Surrogate-model predictions

* 3C-SiC, vacancy-mediated O diffusion on the C sublattice, q=0: ML-estimated r²SCAN migration barrier 4.02 eV
* monoclinic HfO2 [P2_1/c, monoclinic], V_Hf–Al_Hf complex: ML-predicted HSE06 (remark: shallow levels aren't counted) ε(−3/−5) − E_v 2.46 eV
* beta-Ga2O3, Fe_i–Ag_Ga complex: ML-HSE06 E_bind (isolated defects minus complex) for Ag_Ga[−2] + Fe_i[+1] -> (Ag_Ga–Fe_i)[−1] 1.23 eV
* wurtzite ZnO, Na_i–Ga_Zn complex: ML-estimated HSE06 E_bind (isolated defects minus complex) for Ga_Zn[+1] + Na_i[+1] -> (Ga_Zn–Na_i)[+2] -0.53 eV
* wurtzite AlN, vacancy-mediated Te diffusion on the N sublattice, q=+4: surrogate HSE06 migration barrier 3.48 eV
* c-boron nitride, complex formed by Cu replacing B and a B vacancy defect: ML-estimated HSE06 (remark: shallow levels aren't counted) ε(−1/−2) − E_v 2.74 eV
* zinc-blende GaAs [F-43m, cubic], Be_i–Y_Ga complex: surrogate HSE06 E_bind (isolated defects minus complex) for neutral defects 0.27 eV
* β-Si3N4 [P63/m], Na on Si's site next to Zr on Si's site: estimated HSE06 E_bind (isolated defects minus complex) for Na_Si[+1] + Zr_Si[0] -> (Na_Si–Zr_Si)[+1] 0.58 eV